Approximate values: calculated results with some random noise added.

The entry for Mo-vacancy-assisted migration of Mo-site vanadium in cubic Mo (molybdenum) (Im$\bar{3}$m, bcc) records the approximate r2SCAN highest saddle-point energy for solute jumps as about 1.77 eV.
In this work, the interfacial segregation energy relative to bulk Si$_{0.25}$Ge$_{0.75}$ for Sb substituting for Ge or Si at the interface of Ge grown on Si$_{0.25}$Ge$_{0.75}$(001) (0.79·10¹⁴ at./cm²) (remark: the alloy is an ordered stand-in) at the approximate r2SCAN level is about 0.0 eV.
This section concerns hexagonal InN(10$\bar{1}$0) grown on TiO$_{2}$(112) (I4$_{1}$/amd), whose work of separation per unit area in approximate r2SCAN+rVV10 is about 0.78 J m⁻².
For cubic Mg$_{3}$NF$_{3}$(100) with a rock-salt MgO(100) overlayer, we find the approximate r2SCAN+rVV10 with HSE06 band edges valence-band offset (MgO minus Mg$_{3}$NF$_{3}$) to be about -1.7 eV.
Property: binding energy E$_{b}$ for neutral pair from neutral constituents (energy released on pairing); system: Ge on Ga's site next to Zr on Ga's site in beta-Ga2O3 (C2/m); approximate HSE06 value: about -0.6 eV.
